At the ML-hybrid DFT (HSE06) level, KLiMo₂As₂O₁₂ (space group P2₁/m) shows a predicted band gap of 4.16 eV.
According to ML-hybrid DFT (HSE06), Ra₄As₄Se₁₁ (space group P6̄m2) has a predicted band gap of 1.50 eV.
According to ML-evGW0, Dy₃S₂Cl₅ (space group Pnma) (remark: 4f levels left out) has a predicted band gap of 5.45 eV.
According to ML-hybrid DFT (HSE06), Pb₈O₇(O₂) (space group Immm) has a predicted band gap of 2.12 eV.
At the ML-hybrid DFT (HSE06) level, Sb₄O₅Cl₂ (space group P2₁/c) shows a predicted band gap of 3.72 eV.
At the ML-hybrid DFT (HSE06) level, Cs₂Si₂S₅ (space group C2/c) shows a predicted band gap of 4.37 eV.
At the ML-hybrid DFT (HSE06) level, Ba₂SrTeO₆ (space group Fm3̄m) shows a predicted band gap of 5.36 eV.
According to ML-hybrid DFT (HSE06), NaCuAl₂Te₄ (space group I4̄2m) has a predicted band gap of 1.59 eV.